Estimated by a model fitted to DFT

| Compound | Symmetry | System | Functional | Result |
|---|---|---|---|---|
| monoclinic HfO2 | P21/c | nearest-neighbor pair of interstitial N and Sn substituting for Hf | estimated HSE06 | binding energy (positive if they attract) (Sn_Hf(0) + N_i(-1) → Sn_Hf–N_i(-1)) 0.22 eV |
| 3C-SiC | - | substitutional Ge on the Si site and Be substituting for Si side by side | ML-estimated HSE06 | charge-neutral pair binding energy -0.04 eV |